Output of a DFT surrogate for possibly hypothetical materials (not simulated directly):

Calculations on orthorhombic SnO₃ (No. 44) with ML-r2SCAN and HSE06 yield a clamped-ion dielectric permittivity ε(∞) of 3.34. Calculations on tetragonal ZnCa₄O₅ (No. 79) with ML-HSE yield a clamped-ion dielectric permittivity ε(∞) of 3.56. Calculations on tetragonal Ga₄Ba₄SiGe₄Sb₆O₃₂ (No. 81) with ML-r²SCAN yield a clamped-ion dielectric permittivity ε(∞) of 3.73. Calculations on Hf2BeZnCuO7 (C2/c) with ML-HSE yield a clamped-ion dielectric permittivity ε(∞) of 3.98. Calculations on Ca4P2Se3S6 (Pm) with ML-r²SCAN yield a clamped-ion dielectric permittivity ε(∞) of 5.03. Calculations on monoclinic SnAs₂O₄ (No. 14) with ML-r²SCAN yield a high-frequency dielectric constant ε_∞ (r2SCAN) of 4.21. Calculations on orthorhombic Al₂Y₃La₃O₁₂ (No. 55) with ML-HSE yield a clamped-ion dielectric permittivity ε(∞) of 3.77. Calculations on cubic VTl₃O₄ (No. 217) with ML-r2SCAN and r2SCAN+rVV10 yield a clamped-ion dielectric permittivity ε(∞) of 5.25. With ML-r2SCAN and r2SCAN+rVV10, we obtain for monoclinic VCuK₂S₄ (No. 14) a clamped-ion dielectric permittivity ε(∞) of 4.86. With ML-r²SCAN, we obtain for monoclinic InAgP₂O₇ (No. 14) a clamped-ion dielectric permittivity ε(∞) of 2.91. Calculations on tetragonal BaMg₂Li₃P₃ (No. 119) with ML-r²SCAN yield a high-frequency dielectric constant ε_∞ (r2SCAN) of 7.04. With ML-r²SCAN, we obtain for trigonal Mn₄SrO₅ (No. 156) a high-frequency dielectric constant ε_∞ (r2SCAN) of 4.53.